Surrogate-model predictions

Ta5Si3(101) [I4/mcm] on top of SiO2(10-10) [P3221] | ML-predicted r2SCAN+rVV10 (remark: this method failed a lab check: work of separation) | ideal work of separation 3.3 J/m^2
Ni2B(211) [I4/mcm] on top of Ni(111) [Fm-3m] | ML-predicted r2SCAN+rVV10 | ideal work of separation 4.5 J/m^2
TaN(100) [Fm-3m] on top of Ti3InN(100) [Pm-3m] | ML-predicted r2SCAN+rVV10 | ideal work of separation 3.3 J/m^2
LiZn(111) [Fd-3m] on top of HfO2(101) [P42/nmc] | ML-predicted r2SCAN+rVV10 (remark: this method failed a lab check: work of separation) | ideal work of separation 1.1 J/m^2